Estimates, from a fitted model

# ML-estimated θ_D [kelvin]; ML-estimated Young's modulus E [GPa]
LaCo$_4$Sb$_{12}$ 305, 145
AlGe 349, 96
TbSnTa$_2$Pt$_2$Nb$_2$ 254, 175
Ce$_3$GaN$_{0.9025}$C$_{0.0475}$ 237, 96
EuSiP 313, 101
Mg$_{0.25}$Cr$_{1.25}$SnS$_{0.75}$ 297, 98
Ce(GaNi)2 245, 92
Li$_{0.3}$Ta$_{0.99}$V$_{0.01}$S$_2$ 260, 98
CeAl8SiPt4 343, 174
EuCu$_2$GeSe$_2$S$_2$ [P3$_2$21] 243, 65
Nd$_3$B$_4$Ir$_7$ 271, 178
Ca5P3Se12F 230, 45.8
Cs21Cd4Bi18 96.2, 16.0
CuZn2AgO4 318, 91
STa$_{0.96}$Nb$_{0.04}$ 334, 216
Li3Ni2SbS6 308, 56
Ca0.4Sr0.6AlGeH [P3m1] 356, 80
IrSn$_{0.34}$Ge$_{0.51}$Sb$_{0.12}$Bi$_{0.035}$ 233, 179
Tl$_2$Sr$_3$ 138, 25.6
AlLa$_2$ 194, 54
Ca$_2$MnN$_3$ 490, 140
HfSbIr 274, 196
MgAg2Ge2 258, 76
Pb$_{0.75}$Sn$_{0.25}$ [Fm$\bar{3}$m] 112, 31.0
Mn$_7$N$_3$ [Pnma] 481, 219
LaRuSb3 238, 108
LuV$_2$Ge$_2$ 338, 169
V2Sn6Bi6MoO29 336, 110
IrSnTm$_4$ 212, 100
Pr$_2$Co$_5$C$_5$ 452, 206
V$_{0.05}$Nb$_{0.95}$ [Im$\bar{3}$m] 271, 91
Sr4LiAl2La8Br3O18 361, 119